At the ML-HSE06 level, Cs3RbCd2H8 (space group P-3m1) shows an estimated bandgap of 4.5 eV.
According to ML-HSE06, C12H14Cl10O (space group P-1) has an estimated bandgap of 4.9 eV.
At the ML-HSE06 level, CuZnSbS3 (space group C2221) shows an estimated bandgap of 1.9 eV.
According to ML-HSE06, wurtzite-stannite Ag2HgSnS4 has an estimated bandgap of 1.0 eV.